Neural-network predictions for known or invented materials.

[ML-r²SCAN] CaZrP2O8 (I-4m2): distance to the next valence band = 0.083 eV
[ML-r2SCAN+U and HSE06] W(AsO4)F (C2/c): ionic permittivity = 6.9